Please note that all values here are machine-learned estimates of the indicated method's results, not actual calculations or measurements. Some random noise has been added.

For reference, the ML-predicted r2SCAN dopant segregation energy (best interface site relative to the semiconductor interior, negative if the interface is preferred) for an interface between Pt2Ge and Si(001) containing one Se atom in place of a host Si atom (remark: an idealized interface) is -2.02 eV.
Based on ML-predicted r2SCAN, the segregation energy (negative when the best interface site is more stable than a site inside the semiconductor) for ZrSi2 (C49) on Ge(001) with an extra Sc atom between lattice sites at the interface (remark: an idealized interface) is estimated at -2.5 eV.
[ML-predicted r2SCAN] The best-site segregation energy (interface minus semiconductor interior) for one Ta atom in an interstitial position placed at the Ni5Ga3 (relaxed from COD 1523251)-on-Si(111) interface (remark: an idealized interface) is -2.9 eV.
At the ML-predicted r2SCAN level, the interface segregation energy for the N interstitial in the interfacial region of VGe2/Si(001) (remark: an idealized interface) is -2.3 eV.
Density functional theory with ML-predicted r2SCAN puts the best-site segregation energy for Se substituting for Si at the buried interface of FeB4 (relaxed from COD 1512396)-covered Si(110) (remark: an idealized interface) at about -2.0 eV.
